crystal & symmetry & theory & predicted band gap [eV] \\
\hline
KLiMo2O6 & P4/mmm & ML-HSE06 & 0.00 \\
SrI₂·2H₂O & C2/c, #15 & ML-G0W0 with spin-orbit coupling & 6.02 \\
PON & P41 & ML-HSE06 & 6.83 \\
NaAsH2Br8 & P212121 & ML-HSE06 & 2.64 \\
C₁₂H₈NiI₂N₂O₄ & P2₁/c, #14 & ML-HSE06 & 3.04 \\
K₄AsPSe₃S₃ & P1, #1 & ML-HSE06 & 2.78 \\
K₂S₂O₈ & P1̄, #2 & ML-HSE06 & 6.29 \\
CaRe₃(OH)₃S₄·3H₂O & P3̄, #147 & ML-HSE06 & 3.39 \\
Sr₂MnS₂F₂ & P4̄m2, #115 & ML-HSE06 & 3.72 \\
Nb7CuPt3S10 & C2/m & ML-HSE06 & 0.00 \\
scandium telluride (Sc₂Te₃) & R3̄m, #166 & ML-G0W0 with spin-orbit coupling & 1.24 \\
barium actinium rhodium oxide (Ba₃AcRhO₆) & R3̄c, #167 & ML-HSE06 & 3.61 \\
Y₁₇As₂S₆Cl₉O₃₈ & P1, #1 & ML-HSE06 & 4.26 \\
NaAlTeS & Cc, #9 & ML-HSE06+D3 & 3.57 \\
gallium rubidium iron bromide (GaRbFe₂Br₈) & R3̄, #148 & ML-HSE06 & 2.65 \\
platinum titanium oxide (Pt₂TiO₆) & P4₂/mnm, #136 & ML-HSE06 & 1.90 \\
cesium copper nickel telluride (Cs₄CuNiTe₄) & Pban, #50 & ML-HSE06 & 1.19 \\
Ca₅C₉I₂F₂₀ & R3m, #160 & ML-GW (G₀W₀@r²SCAN) & 6.29 \\
Bi₃B₂SbO₉ & P6̄, #174 & ML-HSE06 & 3.42 \\
sodium iridium palladium carbide (Na₄IrPdC₁₂) & P4/mmm, #123 & ML-GW (G₀W₀@r²SCAN) & 2.52 \\
sodium barium zinc hydride (Na₄Ba₃ZnH₁₂) & P1̄, #2 & ML-DD-r²SCANH with spin-orbit coupling & 4.34 \\
Ti2Ge3 & Immm & ML-HSE06 & 0.00 \\
potassium scandium rhenium selenide (K₄Sc₆Re₆Se₂₁) & P1, #1 & ML-HSEsol & 1.72 \\
strontium indium rhodium oxide (Sr₂InRhO₆) & P2₁/c, #14 & ML-HSE06 & 1.21 \\